Surrogate-model predictions

[estimated HSE06] polar orthorhombic HfO2, nearest-neighbour configuration of Co at an interstitial site and C substituting for Hf: energy lowering upon pairing, C_Hf(-2) + Co_i(0) → C_Hf–Co_i(-2) = 2.4 eV
[surrogate HSE06] wurtzite GaN, Mg_Ga-V_Ga complex: neutral complex dissociation energy = 1.15 eV